- CuMnTe2 in I-42d: ML-r²SCAN ρλ along the worst axis 23.7 ×10⁻¹⁶ Ω m²
- ZrNbZnSi<sub>2</sub> in C2/m, No. 12: ML-r²SCAN ρλ along the worst axis 29.8 ×10⁻¹⁶ Ω m²
- Ca<sub>3</sub>Au<sub>4</sub>Ru<sub>7</sub> in C2/m, No. 12: ML-r²SCAN ρλ along the worst axis 55 ×10⁻¹⁶ Ω m²
- Y<sub>2</sub>RuIrGe<sub>2</sub> in Pmc2<sub>1</sub>, No. 26: ML-r²SCAN ρλ along the worst axis 44.1 ×10⁻¹⁶ Ω m²
- IrCuGe<sub>3</sub> in C2/m, No. 12: ML-r²SCAN ρλ along the worst axis 35.0 ×10⁻¹⁶ Ω m²
- V<sub>2</sub>CoB<sub>2</sub> in P4/mbm, No. 127: ML-r²SCAN ρλ along the worst axis 17.4 ×10⁻¹⁶ Ω m²
- Ti6NbIn in Amm2: ML-r²SCAN ρλ along the worst axis 33.7 ×10⁻¹⁶ Ω m²
- HfTa<sub>2</sub>Sn<sub>3</sub> in Cmmm, No. 65: ML-r²SCAN ρλ along the worst axis 23.7 ×10⁻¹⁶ Ω m²
- Y<sub>3</sub>Rh<sub>2</sub>Sn<sub>3</sub> in Cmcm, No. 63: ML-r²SCAN ρλ along the worst axis 37.7 ×10⁻¹⁶ Ω m²
- LaTa<sub>2</sub>O<sub>6</sub> in P4/mmm, No. 123: ML-r²SCAN ρλ along the worst axis 64 ×10⁻¹⁶ Ω m²
- ZnNi6Pt in P4/mmm: ML-r²SCAN ρλ along the worst axis 9.2 ×10⁻¹⁶ Ω m²
- Ba<sub>2</sub>Mn<sub>6</sub>Be<sub>3</sub>CoPPt in C2, No. 5: ML-r²SCAN ρλ along the worst axis 122 ×10⁻¹⁶ Ω m²
- Mn7Al3Fe3Co3Sb18 in R-3m: ML-r²SCAN ρλ along the worst axis 69 ×10⁻¹⁶ Ω m²
- Th<sub>3</sub>TiB in Cmcm, No. 63: ML-r²SCAN ρλ along the worst axis 25.5 ×10⁻¹⁶ Ω m²
- Ca<sub>2</sub>Sc<sub>2</sub>Zn<sub>2</sub>Ni<sub>3</sub>Rh<sub>3</sub> in P-3m1, No. 164: ML-r²SCAN ρλ along the worst axis 26.0 ×10⁻¹⁶ Ω m²
- ZrY6La5 in Cmmm: ML-r²SCAN ρλ along the worst axis 27.1 ×10⁻¹⁶ Ω m²
- CaLaHf<sub>4</sub>Ir<sub>3</sub>Pd<sub>3</sub> in Amm2, No. 38: ML-r²SCAN ρλ along the worst axis 31.7 ×10⁻¹⁶ Ω m²
- Ba<sub>3</sub>Mg<sub>3</sub>Al<sub>8</sub> in Immm, No. 71: ML-r²SCAN ρλ along the worst axis 45.5 ×10⁻¹⁶ Ω m²
- Pt3Ta4Te2 in P31m: ML-r²SCAN+rVV10 ρλ along the worst axis 89 ×10⁻¹⁶ Ω m²
- Ti<sub>2</sub>CTe<sub>2</sub> in P-3m1, No. 164: ML-r²SCAN+rVV10 ρλ along the worst axis 152 ×10⁻¹⁶ Ω m²
- BaPt<sub>2</sub>Ga in Pnma, No. 62: ML-r²SCAN ρλ along the worst axis 42.5 ×10⁻¹⁶ Ω m²
- MgHf<sub>3</sub>C in P3, No. 143: ML-r²SCAN ρλ along the worst axis 40.7 ×10⁻¹⁶ Ω m²
- HfScZn2 in Pmmn: ML-r²SCAN ρλ along the worst axis 22.0 ×10⁻¹⁶ Ω m²
- RhSr6Ir2 in P-3m1: ML-r²SCAN ρλ along the worst axis 38.2 ×10⁻¹⁶ Ω m²